# Machine-learning estimates for materials that may not exist

compound & space group & method & result \\
\hline
triclinic NaLiTiSi$_3$O$_9$ & P$\bar{1}$, no. 2 & ML-r²SCAN & hole mass 6.1 m_e \\
tetragonal Mg$_{30}$TiVO$_{32}$ & P4/mmm, no. 123 & ML-r2SCAN+U & electron effective mass 0.38 electron masses \\
monoclinic CoRhTe$_4$ & P2$_1$/c, no. 14 & ML-r²SCAN & formation energy -0.29 eV per atom \\
cubic Rb$_2$Ge$_2$Se$_5$ & P$\bar{4}$3m, no. 215 & ML-r2SCAN+rVV10 & estimated band gap 2.06 eV \\